# Estimates from a network trained on simulations for known or invented materials

* Ti (space group P63/mmc), dilute Sb solute: ML-r2SCAN solution enthalpy referenced to the pure solute element -1.33 eV
* Rh (space group Fm-3m), dilute Sn solute: ML-r2SCAN solution enthalpy referenced to the pure solute element -0.70 eV
* Cr (space group Im-3m), dilute Pd solute: ML-r2SCAN solution enthalpy referenced to the pure solute element 0.51 eV
* Ni (space group P6_3/mmc), dilute Sb impurity: ML-r2SCAN solution enthalpy referenced to the pure solute element 0.06 eV
* Sn (space group I4_1/amd), dilute S impurity: ML-r2SCAN solution enthalpy referenced to the pure solute element 0.02 eV
* fcc Cu, dilute Hf impurity: ML-r2SCAN solution enthalpy referenced to the pure solute element 0.60 eV
* Tc (space group P6_3/mmc), dilute Sn impurity: ML-r2SCAN solution enthalpy referenced to the pure solute element 0.32 eV
* P (space group Cmce), dilute Te impurity: ML-r2SCAN+rVV10 solution enthalpy referenced to the pure solute element 1.07 eV
* Mn (space group Fm-3m), dilute Rh impurity: ML-r2SCAN solution enthalpy referenced to the pure solute element -0.94 eV
* Bi (space group R-3m), dilute Sn impurity: ML-r2SCAN+rVV10 solution enthalpy referenced to the pure solute element 0.24 eV
* Pt (space group I41/amd), dilute Mg solute: ML-r2SCAN solution enthalpy referenced to the pure solute element -2.55 eV
* fcc Ag, dilute Sc impurity: ML-r2SCAN solution enthalpy referenced to the pure solute element -0.50 eV
* C (space group P6_3/mmc), dilute Mn impurity: ML-r2SCAN+rVV10 solution enthalpy referenced to the pure solute element 5.04 eV
* Hf (space group P6_3/mmc), dilute Sn impurity: ML-r2SCAN solution enthalpy referenced to the pure solute element -0.83 eV
* α-W, dilute N impurity: ML-r2SCAN solution enthalpy referenced to the pure solute element 2.31 eV
* Te (space group R-3m), dilute Cu impurity: ML-r2SCAN+rVV10 solution enthalpy referenced to the pure solute element 0.27 eV
* Pd (space group Fm-3m), dilute Ge solute: ML-r2SCAN solution enthalpy referenced to the pure solute element -1.45 eV
* face-centered cubic Au, dilute S impurity: ML-r2SCAN solution enthalpy referenced to the pure solute element 1.44 eV
* Ir (space group Fm-3m), dilute S solute: ML-r2SCAN solution enthalpy referenced to the pure solute element 2.83 eV
* Sb (space group R-3m), dilute Si impurity: ML-r2SCAN+rVV10 solution enthalpy referenced to the pure solute element 0.69 eV
* fcc Ba, dilute Pd impurity: ML-r2SCAN solution enthalpy referenced to the pure solute element -0.56 eV